# Estimates from a network trained on simulations (not first-principles results)

When non-crystalline GeSbTeS (atomic ratio Ge:Sb:Te:S = 46:4:35:15) is calculated with ML-r2SCAN with HSE06's shift (remark: a learned potential made the glass; this method failed a lab check), the estimated Tauc-plot optical bandgap is 0.44 eV.